{"compound": "K0.5Ag0.5TaO3/CaSnO3 on GdScO3(001)", "method": "an ML model of a dielectric-dependent hybrid with spin–orbit coupling", "remark": "this method failed a lab check", "barrier height for holes going from K0.5Ag0.5TaO3 to CaSnO3 [eV]": 0.92}
{"compound": "YZr7Ti7In16Pt2 (02-21)", "space_group": "No. 164", "method": "ML-DFT-r2SCAN", "work function [eV]": 4.04}
{"compound": "LiSr2(CN2)I3", "space_group": "No. 227", "method": "ML-DFT-r2SCAN", "effective mass (holes) [m₀]": 4.0}
{"compound": "amorphous InCo (atomic ratio In:Co = 84:16)", "method": "ML-DFT-r2SCAN", "remark": "a learned potential made the glass; the modulus is about 15% above a fully relaxed glass's", "Young's modulus of elasticity [GPa]": 45.9}
{"compound": "bilayer PtAsSe", "method": "ML-r2SCAN+rVV10", "remark": "this method failed a lab check", "work of separation [J m-2]": 0.465}
{"compound": "Pb3HfTi2O9", "space_group": "No. 25", "system": "V_Ti center, at the defect's most favorable μ limit", "method": "ML-r2SCAN with HSE06 band edges", "remark": "further charges may be stable", "E_form (E_F at midgap) [eV]": 0.27}
{"compound": "Sr4Os3O10 (010)", "space_group": "No. 64", "method": "ML-DFT-r2SCAN", "surface energy γ [J m-2]": 0.80}
{"compound": "amorphous GeSiS (atomic ratio Ge:Si:S = 7:18:75)", "method": "ML-r2SCAN+D3", "remark": "a learned potential made the glass", "energy of formation (E_form) [eV/atom]": -0.39}
{"compound": "RaNi2As2", "space_group": "I4/mmm", "method": "ML-DFT-r2SCAN", "formation energy from the elements [eV/atom]": -0.71}
{"compound": "CdGe2O5", "space_group": "No. 2", "method": "ML-r2SCANh", "remark": "without LO-TO splitting", "top zone-centre optical mode [cm^-1]": 876}
{"compound": "Ca7Mg2Sb2S6", "space_group": "P-3m1", "method": "ML-DFT-HSE06", "predicted energy gap [eV]": 1.36}
{"compound": "thorium pyrophosphate", "space_group": "No. 36", "method": "ML-DFT-r2SCAN", "remark": "without LO-TO splitting", "top zone-centre optical mode [cm^-1]": 1257}
{"compound": "Y6RhP2S3", "space_group": "C2/m", "method": "ML-DFT-HSE06", "predicted energy gap [eV]": 0.00}
{"compound": "Y impurity in Au at T = 400 K", "method": "ML-DFT-r2SCAN", "grain boundary segregation free energy [eV]": -0.51}
{"compound": "Ti2NbTl (203)", "space_group": "No. 123", "method": "ML-RPBE", "RPBE ΔE_ads(*H) [eV]": -0.97}
{"compound": "a-HfO2 with a crystalline Hf3W metal gate", "method": "ML-DFT-r2SCAN", "remark": "a learned potential made the glass; this method failed a lab check", "effective work function (EWF) [eV]": 3.56}
{"compound": "ZrGa2Ge (001)", "space_group": "No. 119", "method": "ML-DFT-r2SCAN", "energy of oxygen adsorption with the regularized-restored SCAN (r²SCAN) functional [eV]": -0.09}
{"compound": "K2Cd6Sn3", "space_group": "No. 189", "method": "ML-DFT-r2SCAN", "shear modulus G [GPa]": 14.5}
{"compound": "Cr2MoO6", "space_group": "No. 65", "method": "ML-DFT-HSE06", "ε_inf": 6.54}
{"compound": "NaAlO2", "space_group": "R-3m", "system": "Mg on Al's site", "method": "ML-DFT-HSE06", "remark": "further charges may be stable", "(0/−) CTL above the VBM [eV]": 0.63}
{"compound": "interface of NaNb0.75Ta0.25O3 with KSb0.75Nb0.25O3, pseudomorphic on SrSn0.25Ti0.75O3(001)", "method": "an ML model of a dielectric-dependent hybrid with spin–orbit coupling", "remark": "this method failed a lab check", "barrier height for electrons going from NaTa0.25Nb0.75O3 to KNb0.25Sb0.75O3 [eV]": -0.51}
{"compound": "RaLaAgSe2S", "space_group": "No. 63", "method": "ML-r2SCAN+rVV10", "effective mass (holes) [m₀]": 1.03}
{"compound": "LaAg(CO3)2", "space_group": "No. 15", "method": "ML-DFT-r2SCAN", "static dielectric constant ε_0": 9.5}
{"compound": "Nd4MgZr2ZnO12", "space_group": "No. 14", "method": "ML-DFT-r2SCAN", "ε_inf": 4.45}